# ML estimates

* rhombohedral CaGa2As2(10-14) covered by tetragonal MnAl(101): ML-r²SCAN+rVV10 with HSE06 band edges (remark: this method failed a lab check) electron barrier 0.77 eV
* La5Pd3RuSi4Zn2 (space group P4/mmm): ML-r2SCAN shear modulus 36.3 GPa
* CSiZr2(10-12) surface (space group P6_3/mmc): ML-r2SCAN surface energy 2.06 J/m2
* hexagonal Pm(0001) deposited on HgPSe3(0001) (R-3): ML-r²SCAN+rVV10 (remark: this method failed a lab check) work of separation 3.19 J/m²
* francium silver hafnium telluride (FrAg3HfTe4) (space group P-43m), (100) surface plane: ML-r2SCAN ionization energy 3.93 eV
* yttrium bismuth molybdenum oxide (Y16BiMo15O48) (space group P-1): ML-r²SCAN+U bulk modulus 180 GPa
* ZnSe (space group P63mc), Zn migration by the interstitial mechanism, charge: 2, path: the easiest: ML-HSE06 on a learned potential's paths migration barrier 0.51 eV
* Gd5Lu3O12 (space group R-3): ML-r2SCAN electronic permittivity 3.95
* As3In8P3Sb2 (space group R3c): ML-r2SCAN bulk modulus 56 GPa
* lithium indium molybdenum oxide (Li11InMo6O24) (space group P1), (01-1) surface plane: ML-r2SCAN surface energy 0.36 J/m2
* zirconium vanadium nitride (ZrVN2) (space group P4/mmm): ML-r2SCAN mean linear thermal expansion at 300 K 6.9 ppm/K
* MgSiO3 (space group I4/mcm), (411) surface, from the bulk band edges: ML-r2SCAN ionization energy 7.36 eV
* Y-Mg compound YMg3 (space group Fm-3m), neutral vacant Y site, yttrium-rich environment: ML-r2SCAN defect formation energy 1.58 eV
* Sc5Ga2P (space group Cmcm), (001) surface: ML-r²SCAN+rVV10 work function 3.28 eV
* amorphous 81.7SiO2–18.3Ta2O5 (mol%): an ML model of a learned potential density 3.67 g/cm³
* crystalline Zr3Cu gate electrode on a-Al2O3: ML-r2SCAN (remark: a learned potential made the glass; this method failed a lab check) effective work function 3.69 eV